Surrogate-model predictions

hexagonal NbSe2(0001) with an orthorhombic Ru5Si3(010) overlayer was studied in estimated r2SCAN+rVV10, where its work of separation equals 1.52 J/m².
cubic KMgF3(110) with a tetragonal LaCuOS(102) overlayer was studied in estimated r2SCAN+rVV10, where its work of separation equals 0.84 J/m².
cubic VH2(110) with a cubic Ta3Al2C(110) overlayer was studied in estimated r2SCAN+rVV10, where its work of separation equals 3.12 J/m².
I4/mcm Ta2B(101) on P63/mmc Zn(0001) was studied in estimated r2SCAN+rVV10, where its work of separation equals 3.19 J/m².
Within estimated r2SCAN+rVV10, triclinic HfZrO4(101) [baddeleyite (-101)] with a cubic Li(100) overlayer (remark: this method failed a lab check: work of separation) is found to have a work of separation of 1.6 J/m².
cubic Ba2MgWO6(110) with an orthorhombic BiInO3(100) overlayer was studied in estimated r2SCAN+rVV10, where its work of separation equals 1.4 J/m².
Within estimated r2SCAN+rVV10, rhombohedral RbTmS2(10-14) with a cubic TiW(111) [bcc (111)] overlayer (remark: this method failed a lab check: work of separation) is found to have a work of separation of 1.75 J/m².
Within estimated r2SCAN+rVV10, tetragonal Nb5Si3(100) with an orthorhombic HfSi2(021) overlayer is found to have a work of separation of 3.43 J/m².